formula & symmetry & method & remark & estimated band gap [eV] \\
\hline
monoclinic La3Pt4Cl2 & C2/m & ML-DFT (r2SCAN) & - & 0.00 \\
monoclinic Pb2TiO5 & P2 & ML-r2SCAN+rVV10 & - & 1.27 \\
monoclinic V4Mo2Ga3C3 & C2/c & ML-DFT (r2SCAN) & - & 0.00 \\
tetragonal MgPtAuIr & I-4m2 & ML-DFT (r2SCAN) & - & 0.00 \\
FeIr3As4 & Pmma & ML-DFT (r2SCAN) & - & 0.00 \\
orthorhombic Dy3CuSi6Sb2Pd3 & Pmmn & ML-DFT (r2SCAN) & 4f levels left out & 0.00 \\
monoclinic Lu2MnHf2N5 & C2/m & ML-DFT (r2SCAN) & - & 0.00 \\
triclinic Dy16Ti3Sn9O48 & P1 & ML-DFT (r2SCAN) & 4f levels left out & 3.76 \\